Learned estimates of DFT results

* Ti-Ta-Al compound Ti₃Ta₂Al₃ (Immm, #71): ML-PBEsol+SOC electrical resistivity at 300 K 61 μΩ·cm
* K2Ca24Zn2CuSb15 (P4/nmm): ML-r²SCAN+rVV10 ΔH_f -1.05 eV atom⁻¹
* calcium strontium bromide (Ca₅SrBr₁₂) (C2/m, #12): ML-HSE06 predicted bandgap 5.65 eV
* amorphous Ag₁₅Si₃₃Te₂₇W₂₅: ML-r²SCAN+rVV10 (remark: a learned potential made the glass) tensile modulus 64 GPa
* CaTiO₃(001) (orthorhombic perovskite structure)–Mo(110) interface: ML-r²SCAN+rVV10 with HSE06 band edges n-type barrier height 0.04 eV
* potassium rubidium uranium oxide (KRbU₂O₇) (C2/c, #15), T/K = 300: ML-r²SCAN isotopically pure lattice thermal conductivity 1.37 W/(m K)
* Al with O in solid solution (900 K): ML-r²SCAN free energy of solute segregation to grain boundaries -0.29 eV
* amorphous As₁₉Ge₁₄Si₂₃Te₄₄: ML-r²SCAN (remark: a learned potential made the glass) static k value 15.5
* R-3m CaGa2As2(11-20) on P4/nmm LaOF(100): ML-r²SCAN+rVV10 (remark: this method failed a lab check) separation work 1.10 J/m²
* SrNb₄O₆(001) on a PbS(100) substrate: ML-r²SCAN+rVV10 (remark: this method failed a lab check) separation work 1.03 J/m²
* SiO₂(100) (I-42d) on a BaZrO₃(110) substrate, coincidence cell 2: ML-r²SCAN+rVV10 (remark: this method failed a lab check) separation work 3.03 J/m²
* Ba₂Sb₆O₁₁ (P1, #1): ML-r²SCAN electronic contribution to the dielectric constant 4.24
* NbIn₃P₃S₃O₁₂ (P2₁/c, #14): ML-HSE06 electronic contribution to the dielectric constant 3.66
* gold zirconium sulfide (AuZrS) (P4/nmm, #129), (001) slab: ML-PBEsol γ_surf 0.59 J/m²
* amorphous Al51B46Si3 oxide: ML-r²SCAN (remark: a learned potential made the glass) static k value 5.92
* CuAu(110) on a Sr₃SiO(100) substrate: ML-r²SCAN+rVV10 (remark: this method failed a lab check) separation work 1.76 J/m²
* Ca3MgSnTe2S3 (P-4), at 300 K: ML-r²SCAN+rVV10 isotopically pure lattice thermal conductivity 1.29 W/(m K)
* TiO₂(100) (P4₂/mnm) on a SrWO₄(001) substrate: ML-r²SCAN+rVV10 with HSE06 band edges valence band discontinuity ΔE_v (positive if higher in the film) 1.01 eV
* SrCuAs(10-12) on an Y₃TaO₇(100) substrate: ML-r²SCAN+rVV10 with HSE06 band edges valence band discontinuity ΔE_v (positive if higher in the film) 4.29 eV
* ZrTiAg₄Hg₂S₈ (Pmn2₁, #31): ML-r²SCAN+rVV10 valence-band hole effective mass 1.35 m₀
* amorphous In38Ga29Zr21Ge12 oxide: ML-r²SCAN (remark: a learned potential made the glass) static k value 15.1
* Ba6In2O9 (I4/m), (110) surface, from the bulk band edges: ML-HSE06 E_vac − E_VBM 4.08 eV
* film of Al(100) on NiO(100): ML-r²SCAN+rVV10 with HSE06 band edges (remark: this method failed a lab check) n-type barrier height 2.21 eV
* amorphous Mg₀.₃₉Hf₀.₃₄Si₀.₂₇O₁.₆₁: ML-r²SCAN (remark: a learned potential made the glass) static k value 11.3
* N-ended Ta₂N(11−21) (ε-Fe2N structure)–W(110) interface: ML-r²SCAN+rVV10 (remark: this method failed a lab check) ideal work of separation (W_sep) 3.94 J/m²
* HfGaTi2O6 (P-1): ML-HSE06, on the structure from r²SCAN high-frequency dielectric constant (HSE06) 4.83
* 1L GaSe on a 1T-TaS₂ electrode: ML-r²SCAN+rVV10 with HSE06 band edges (remark: this method failed a lab check) n-type barrier height 1.79 eV
* BaTiF₆(10-10) on a PbSe(100) substrate: ML-r²SCAN+rVV10 with HSE06 band edges valence band discontinuity ΔE_v (positive if higher in the film) -6.08 eV
* Rb2Y2SeS3 (P3m1): ML-r²SCAN+rVV10 direction-averaged phonon thermal conductivity of the isotopically pure crystal at 300 K from the Boltzmann transport equation with r2SCAN 3.6 W/(m K)
* Mg₂SiO₄ (dimagnesium silicate) (Cmc2₁, #36), substitutional germanium impurity at the oxygen site, defect formation energy minimized over growth conditions: ML-r²SCAN with HSE06 band edges (remark: further charges may be stable) ΔH_f (E_F = E_VBM + E_g/2) 6.06 eV
* magnesium tantalum oxide (Mg₄Ta₂O₉) (Pm, #6): ML-r²SCAN total (electronic + ionic) dielectric constant 17.8
* ArSrGeSe₅ (P2₁/m, #11): ML-HSE06 predicted bandgap 1.55 eV